Values estimated by a neural network for possibly hypothetical materials (not calculations):

PdGe(011)/AlN(0001)A, lattice match 2 by ML-r2SCAN+rVV10 with HSE06 band edges (remark: this method failed a lab check) -> Φ_Bn 2.71 eV